README: all listed values are machine-learned estimates of what the stated method would give and should not be cited as calculations or measurements. Some random noise has been added.

For the segregation energy (negative when the best interface site is more stable than a site inside the semiconductor) of the Mo3Ge/SiGe (110) heterointerface hosting one copper atom in an interstitial position (remark: an idealized interface), ML-estimated r2SCAN meta-GGA yields -1.7 eV.
Property: segregation energy per atom (most stable interface position minus a position inside the semiconductor); system: the Se_Si substitutional defect at the SiGe (001) face beneath a layer of TiSi (remark: an idealized interface); ML-estimated r2SCAN meta-GGA value: -2.1 eV.
As for one boron atom in an interstitial position where Sc3Si5 meets SiGe (110) (remark: an idealized interface), the interfacial segregation energy with ML-estimated r2SCAN meta-GGA comes out at about -4.2 eV.
Checked the ML-estimated r2SCAN meta-GGA segregation energy (negative when the best interface site is more stable than a site inside the semiconductor) for the palladium interstitial at the interface of Si (110) with an overlayer of Pt2Si (ThH2 type) (remark: an idealized interface) and got -1.01 eV.
Within ML-estimated r2SCAN meta-GGA, the segregation energy per atom (most stable interface position minus a position inside the semiconductor) for selenium at a site normally held by Si at the interface that SiGe (001) forms with Ni3Ge (remark: an idealized interface) comes to -1.9 eV.
Property: interfacial dopant segregation energy; system: antimony at a site normally held by Si at the junction of a-Sc0.6La0.4O1.5 and Si (001) (remark: an idealized interface; a learned potential made the glass); ML-estimated r2SCAN meta-GGA value: about -0.4 eV.
ML-estimated r2SCAN meta-GGA bulk-to-interface segregation energy for the zirconium interstitial placed at the Zr5Ge3-on-Si (001) interface (remark: an idealized interface): -3.9 eV.
Checked the ML-estimated r2SCAN meta-GGA interfacial dopant segregation energy for substitutional arsenic at an interface site in the PdGa/Si (110) stack (remark: an idealized interface) and got about -0.9 eV.
For Ni2Ga3 on Si (110) with one vanadium atom in an interstitial position at the interface (remark: an idealized interface), we find the ML-estimated r2SCAN meta-GGA interface segregation energy (referenced to the dopant inside the semiconductor, negative if the best interface site attracts it) to be about -2.1 eV.
